Properties predicted by machine learning for known or invented materials

Calculations on Mg3MnAlCr (space group P4/nmm) with ML-r²SCAN yield a predicted energy band gap of 0.00 eV. With ML-r²SCAN, we obtain for orthorhombic TiCr₂Ir₃ (space group Cmmm) a predicted energy band gap of 0.00 eV. Calculations on monoclinic Co₃₂Si₁₅B (space group Pm) with ML-r²SCAN yield a predicted energy band gap of 0.00 eV. Calculations on orthorhombic La₂GeBi (space group Cmcm) with ML-r2SCAN+rVV10 yield a predicted energy band gap of 0.00 eV.